Crystal, Space group, Theory, Result
triclinic C7H15B10N, "P-1, No. 2", ML-DFT-r2SCAN, ν 0.28
orthorhombic Cs6Cd3Se2S4, "Ibam, No. 72", ML-r²SCAN with spin–orbit coupling, "bandgap (r2SCAN, SOC included) 2.3 eV"